ML-r2SCAN shifted to the HSE06 gap predicts that As1 Nb1 O4 (P-1, #2) has an Abbe value of 19.6.

ML-r2SCAN+rVV10 shifted to the HSE06 gap gives Cl1 H1 Hf1 O1 (C2/m, #12) an Abbe value of 31.4.

ML-r2SCAN+rVV10 shifted to the HSE06 gap predicts that Br3 Cl7 Er3 H3 Zn2 (R3m, #160) has an Abbe value of 32.3.

ML-r2SCAN+U shifted to the HSE06 gap gives Cr1 Lu1 O9 S3 (P2_12_12_1, #19) an Abbe value of 37.6.

ML-r2SCAN shifted to the HSE06 gap predicts that Be3 Ge1 N5 P1 (Pna2_1, #33) has an Abbe value of 51.8.

ML-r2SCAN shifted to the HSE06 gap predicts that Ca1 O6 Pb1 Ti2 (Amm2, #38) has an Abbe value of 23.7.

ML-r2SCAN shifted to the HSE06 gap predicts that Al4 B2 Ra3 S8 Te4 (I4/m, #87) has an Abbe value of 13.5.

ML-r2SCAN+rVV10 shifted to the HSE06 gap gives Sc(OH)I2·5H2O (P-1) an Abbe value of 28.6.

ML-r2SCAN+rVV10 shifted to the HSE06 gap gives B1 Cs1 K1 Na1 P2 (C2/m, #12) an Abbe value of 7.6.

ML-r2SCAN shifted to the HSE06 gap gives Zn2Pb(P2O7)2 (C2/c) an Abbe value of 35.2.

ML-r2SCAN+rVV10 shifted to the HSE06 gap predicts that Ag1 La2 Rb1 S4 (Cmcm, #63) has an Abbe value of 11.8.

ML-r2SCAN+rVV10 shifted to the HSE06 gap predicts that Sn3H4C7O6 (Amm2, #38) has an Abbe value of 13.9.

ML-r2SCAN+rVV10 shifted to the HSE06 gap gives Cl8 Hg1 K2 Tc1 (P-1, #2) an Abbe value of 15.7.

ML-r2SCAN shifted to the HSE06 gap gives Nb2 Np1 O8 Rb3 (P-3m1, #164) an Abbe value of 13.1.

ML-r2SCAN+U shifted to the HSE06 gap predicts that F6 Fr2 Mo1 (I4/mmm, #139) has an Abbe value of 49.5.

ML-r2SCAN shifted to the HSE06 gap predicts that As2 Ce1 Gd1 O2 Zn2 (P4mm, #99) has an Abbe value of 13.3.